Calculated results with some random noise added

Task: estimate the approximate HSE06 result for magnesium replacing an aluminum atom in alpha-Al2O3 [R-3c].
Answer: transition level below conduction band (0/-1) 7.63 eV

Q: What does approximate HSE06 give for C in place of one Ge atom next to an O_i interstitial in diamond-cubic Ge [Fd-3m]?
A: The binding energy when E_F lies at the valence band's top is 0.66 eV.

Task: estimate the approximate HSE06 result for N on O's site next to interstitial H in HfO2 [Pca21].
Answer: complex binding energy with E_F at the conduction band's bottom -0.01 eV

Q: What does approximate HSE06 give for the La_Hf substitutional defect in the first coordination shell of one P atom in place of a host Si atom in HfSiO4 [I41/amd]?
A: The transition level below conduction band (0/-2) is 1.37 eV.

Q: What does approximate HSE06 give for the nearest-neighbour configuration of Sr occupying one Hf site and the La-on-Zr substitution in HfZrO4 [Pc] (an ordered alloy)?
A: The 0/-1 charge-state transition energy above the VBM is 0.76 eV.

Q: What does approximate HSE06 give for substitutional F on the O site and an empty O lattice site on neighbouring sites in rutile SnO2?
A: The equilibrium binding energy at the valence band's top is -0.49 eV.

Task: estimate the approximate HSE06 result for a V_Mg vacancy beside a B_Mg substitution in MgO [Fm-3m].
Answer: transition level above valence band (0/-1) 0.43 eV

Q: What does approximate HSE06 give for substitutional Cl on the O site with a single O vacancy as its nearest neighbour in m-ZrO2?
A: The thermodynamic +1/0 level above the valence band is 4.94 eV.

Task: estimate the approximate HSE06 result for interstitial O paired with interstitial O in 4H-SiC.
Answer: thermodynamic charge transition level (0/-2) from the valence band 2 eV

Q: What does approximate HSE06 give for the F interstitial and a vacancy on the Ca sublattice on neighbouring sites in fluorite CaF2?
A: The location of ε(0/-1) above the valence band edge is 1.34 eV.

Task: estimate the approximate r2SCAN result for Re on the Ru site paired with a Ru vacancy in Ru (hcp).
Answer: migration barrier (in all three dimensions) 2.57 eV

Q: What does approximate HSE06 give for Hf migration by the interstitial mechanism in GeO2 [P42/mnm] (rutile, charge +4) (remark: In r2SCAN a form with the displaced host atom further from the guest, or the host further rearranged, lies up to 0.7 eV below the lowest compact form)?
A: The hopping barrier for long-range diffusion (along [0 0 1]) is 1.96 eV.

Q: What does approximate HSE06 give for a vacancy of As next to a vacancy of B in zinc-blende BAs (remark: v_As–v_B can rearrange into a lower defect; v_As(+1) can rearrange into a lower defect)?
A: The charge-conserving binding energy for v_As(+1) + v_B(-1) → v_As–v_B(0) is 2.56 eV.

Q: What does approximate HSE06 give for Mg replacing a Ga atom paired with a P atom occupying a N site in wurtzite GaN [P63mc] (remark: Mg_Ga–P_N can rearrange into a lower defect)?
A: The ε(0/-1) above the valence band maximum is 1.02 eV.

Task: estimate the approximate HSE06 result for Al substituting for Si immediately neighbouring Al occupying one Si site in diamond cubic Si.
Answer: binding energy (positive if they attract) (Al_Si(-1) + Al_Si(-1) + 2 h⁺ → Al_Si–Al_Si(0)) 0.93 eV

Q: What does approximate HSE06 give for interstitially diffusing H with charge +1 in YOF [R-3m] (rhombohedral)?
A: The migration barrier (within the (0 0 1) plane) is 0.43 eV.

Q: What does approximate HSE06 give for the Si_Al-Si_Al pair in wurtzite AlN?
A: The equilibrium binding energy at the conduction band's bottom is 0.83 eV.

Q: What does approximate HSE06 give for Al on Ti's site next to F on O's site in anatase TiO2?
A: The E_B (neutral) is 3.37 eV.

Q: What does approximate HSE06 give for tin hopping via vacancies in ZnO [P63mc] (wurtzite, on Zn's site, paired with a vacancy of Zn, charge 0)?
A: The rate-limiting migration barrier (within the (0 0 1) plane) is 1.36 eV.

Q: What does approximate HSE06 give for mobile interstitial Sn with charge +2 in ZnS (zinc-blende) (remark: In r2SCAN a form with the displaced host atom further from the guest, or the host further rearranged, lies up to 0.2 eV below the lowest compact form)?
A: The hopping barrier for long-range diffusion (in all three dimensions) is 0.69 eV.

Task: estimate the approximate r2SCAN result for the +2 state of the Si interstitial in zinc-blende CdTe.
Answer: energy barrier for diffusion (excluding formation) (in all three dimensions) 1.08 eV

Task: estimate the approximate HSE06 result for a V_As vacancy beside Te substituting for As in zinc-blende GaAs (remark: the host may rearrange around Te_As–v_As(0); Te_As–v_As can rearrange into a lower defect; v_As can rearrange into a lower defect).
Answer: binding energy of the 0 complex 0.59 eV

Task: estimate the approximate HSE06 result for the V_O-V_O complex in crystalline InGaZnO4, with Ga and Zn ordered in rows (remark: v_O–v_O(+4) may not be converged).
Answer: association energy for v_O(+2) + v_O(+2) → v_O–v_O(+4) -0.4 eV

Task: estimate the approximate r2SCAN result for F_i(+1) in rhombohedral LaAlO3 (remark: r2SCAN's barrier changed by +0.34 eV from the smaller supercell to the larger, so it may not be converged in the cell's size; At the highest saddle the closed shell isn't the lowest electronic state).
Answer: migration barrier (within the (0 0 1) plane) 2.68 eV

Q: What does approximate HSE06 give for Cu at an interstitial site adjacent to the C_Si substitutional defect in alpha-quartz SiO2 [P3221] (remark: C_Si–Cu_i(-2) can rearrange into a lower defect; the host may rearrange around C_Si–Cu_i(-2); some electrons of C_Si–Cu_i(-2) may be the host's own; C_Si–Cu_i can rearrange into a lower defect; the host may rearrange around Cu_i(-1))?
A: The complex binding energy for total charge -2 is 1.99 eV.

Q: What does approximate HSE06 give for the nearest-neighbour configuration of Mo occupying one In site and Mg substituting for In in bixbyite In2O3 (remark: at or just beyond a band edge in HSE06)?
A: The +1/0 level relative to the VBM is 2.39 eV.

Q: What does approximate HSE06 give for a complex of germanium at an yttrium site and an extra, interstitial oxygen atom in bixbyite Y2O3?
A: The energy released by the reaction Ge_Y(+1) + O_i(+1) → Ge_Y–O_i(+2) is 0.25 eV.

Task: estimate the approximate HSE06 result for the Pt interstitial, q = 0 in Sc2O3 (bixbyite).
Answer: energy barrier for diffusion (excluding formation) (in all three dimensions) 0.97 eV

Q: What does approximate r2SCAN give for interstitial Ge diffusion in C [Fd-3m] (diamond-cubic, charge 0, unpaired electrons: 2) (remark: If the spin changes on the way, to 0 unpaired electrons, the barrier in r2SCAN could be as low as 7.22 eV, or lower if opposite spins part; If the spin changes on the way, to 0 unpaired electrons, the barrier in HSE06 could be as low as 7.20 eV, or lower if opposite spins part)?
A: The migration barrier (in all three dimensions) is 7.98 eV.

Q: What does approximate r2SCAN give for the +2 state of interstitial Ca in MoS2 [P63/mmc] (bulk 2H) (remark: r2SCAN's barrier changed by -0.28 eV from the smaller supercell to the larger, so it may not be converged in the cell's size)?
A: The migration barrier (within the (0 0 1) plane) is 1.66 eV.

Task: estimate the approximate HSE06 result for the Mg_Ga substitutional defect paired with the Ge_Ga substitutional defect at nearest-neighbour distance in monoclinic Ga2O3.
Answer: defect-pair binding energy for Ge_Ga(+1) + Mg_Ga(-1) → Ge_Ga–Mg_Ga(0) 0.04 eV

Q: What does approximate HSE06 give for C in place of one B atom next to a N atom occupying a B site in h-BN?
A: The energy of the +2/+1 transition above the valence band top is 0.83 eV.